# Surrogate-model predictions for known or invented materials

We ran ML-DFT-HSE06 on rhombohedral Ac2H4Te in No. 166 and found that its estimated energy band gap is 3.09 eV.
We ran ML-DFT-HSE06 on monoclinic FeNaO3 in No. 12 and found that its estimated energy band gap is 2.49 eV.
We ran ML-DFT-HSE06 on tetragonal Cu3NbO14Pr5Sb in No. 119 (remark: 4f levels left out) and found that its estimated energy band gap is 2.14 eV.
We ran ML-DFT-HSE06 on Hf10ZnGa2Pd2W in Cm and found that its estimated energy band gap is 0.00 eV.
We ran ML-DFT-HSE06 on orthorhombic AgCl6RbZn2 in No. 36 and found that its estimated energy band gap is 4.52 eV.
When triclinic Bi8O13 in No. 1 is calculated with an ML model of an optimally tuned hybrid with spin-orbit coupling, the estimated energy band gap is 2.55 eV.
We ran ML-DFT-HSE06 on tetragonal As3O14PSn4 in No. 124 and found that its estimated energy band gap is 2.86 eV.
We ran ML-DFT-HSE06 on hexagonal AgK5P2 in No. 194 and found that its estimated energy band gap is 1.18 eV.
When tetragonal Ag2Ba2Se2Te in No. 139 is calculated with ML-DFT-HSE06, the estimated energy band gap is 1.35 eV.
When orthorhombic Ba3Cr2O9Ta in No. 40 is calculated with ML-DD-r2SCANH, the estimated energy band gap is 1.47 eV.
When monoclinic F4KNbO in No. 5 is calculated with ML-DFT-HSE06, the estimated energy band gap is 6.20 eV.
When monoclinic BO3Y in No. 8 is calculated with ML-DFT-HSE06, the estimated energy band gap is 6.50 eV.